However they are worded, all statements below give machine-learned estimates of the named method's results, not calculations or measurements. Some random noise has been added.

We report the estimated DFT-r2SCAN segregation energy (minimum dopant energy over interface sites minus its energy within the semiconductor) for the Mo interstitial at the buried interface of a-B0.9Hf0.1O1.55-covered Si(100) (remark: an idealized interface; a learned potential made the glass) as 0.2 eV.
Turning to the Ti_i defect at the interface between ZrB12 (relaxed from COD 8100741) and Si(110) (remark: an idealized interface), the estimated DFT-r2SCAN segregation energy (best interface site versus semiconductor bulk, negative values favour pile-up) amounts to -2.3 eV.
For reference, the estimated DFT-r2SCAN interfacial dopant segregation energy for the Ru_i defect at the interface between Ta2Ni and Ge(100) (remark: an idealized interface) is about -3.2 eV.
Estimated DFT-r2SCAN predicts the dopant segregation energy (best interface site relative to the semiconductor interior, negative if the interface is preferred) for one O atom in an interstitial position at the interface of Ge(100) with an overlayer of a-Lu0.8Nb0.2O1.7 (remark: an idealized interface; a learned potential made the glass) to be -1.31 eV.
The table lists the estimated DFT-r2SCAN energy of segregation (dopant at the optimal interface site minus dopant in the semiconductor) for the Sn_Si substitutional defect sitting between the Zr5Ge3 film and the Si(111) surface (remark: an idealized interface) as -0.46 eV.
The entry for the Mo_i defect in the interfacial region of LaRh2 (relaxed from COD 1539384)/SiGe(100) (remark: an idealized interface) records the estimated DFT-r2SCAN segregation energy (negative when the best interface site is more stable than a site inside the semiconductor) as about -1.6 eV.
